Calculated results with some random noise added

At the approximate HSE06 level, the nearest-neighbour configuration of an interstitial O atom and the O_i defect in InGaZnO4 [P2/m] (an ordered alloy) shows a ε(0/-2) above the valence band maximum of 2.24 eV. According to approximate HSE06, a vacancy of Ca next to a vacancy of Ca in CaF2 [Fm-3m] (remark: the host may rearrange around v_Ca–v_Ca(0); the host may rearrange around v_Ca(0)) has a binding energy (positive if they attract) (v_Ca(0) + v_Ca(0) → v_Ca–v_Ca(0)) of 1.29 eV. According to approximate r2SCAN, Ti on the Ga site paired with a Ga vacancy with charge -2 in β-Ga2O3 has a migration barrier (along [0 1 0]) of 2.31 eV. At the approximate r2SCAN level, Pt substituting Al and migrating via a Al vacancy in Al [Fm-3m] (fcc) shows a diffusion barrier (in all three dimensions) of 1.46 eV. According to approximate HSE06, N on O's site next to a vacancy of O in ZrSiO4 [I41/amd] has a neutral complex dissociation energy of 1.43 eV. At the approximate HSE06 level, the Ga_Hf-H_i complex in HfZrO4 [Pc] (an ordered alloy) shows a binding energy (positive if they attract) (Ga_Hf(-1) + H_i(-1) → Ga_Hf–H_i(-2)) of -0.33 eV. At the approximate r2SCAN level, interstitial Cr diffusion in AlN [P63mc] (wurtzite, charge +3, unpaired electrons: 3) shows a migration barrier (within the (0 0 1) plane) of 2.47 eV. At the approximate HSE06 level, a complex of substitutional Zn on the In site and one Si atom in place of a host In atom at nearest-neighbour separation in zinc-blende InP shows a binding energy (positive if they attract) (between neutral defects) of 1.79 eV. According to approximate r2SCAN, diffusing Ga interstitials, q = +1 in diamond has an energy barrier for diffusion (excluding formation) (along [0 1 1]) of 4 eV. At the approximate HSE06 level, the B_Si substitutional defect immediately neighbouring substitutional Si on the Hf site in hafnon, HfSiO4 shows a fixed-charge binding energy for B_Si(0) + Si_Hf(0) → B_Si–Si_Hf(0) of 2.04 eV. According to approximate r2SCAN, diffusing Na interstitials in the +1 charge state in SiGe [F-43m] (ordered zinc-blende) has a hopping barrier for long-range diffusion (in all three dimensions) of 1.02 eV. At the approximate HSE06 level, the Al monovacancy and an extra H atom between lattice sites on neighbouring sites in sapphire (Al2O3) (remark: the host may rearrange around v_Al–H_i(-4); v_Al–H_i(-4) may not be converged; v_Al can rearrange into a lower defect) shows a binding energy (positive if they attract) (Fermi level at the conduction band's bottom) of -0.64 eV. According to approximate HSE06, the first-neighbour pair formed by Ag on the Cd sublattice and Ga substituting for Cd in zinc-blende CdTe [F-43m] has a binding energy (positive if they attract) (Fermi level at the conduction band's bottom) of -0.2 eV. At the approximate HSE06 level, F substituting for O paired with a H interstitial in α-quartz GeO2 [P3121] shows a transition level above valence band (+2/0) of 3.18 eV. At the approximate HSE06 level, interstitially diffusing In in charge state +1 in zinc-blende AlAs shows a long-range migration barrier (in all three dimensions) of 1.05 eV. At the approximate HSE06 level, the first-neighbour pair formed by one Mg atom in place of a host Ga atom and the Cu_Ga substitutional defect in cubic GaAs shows a binding energy, neutral complex from neutral partners of 0.36 eV.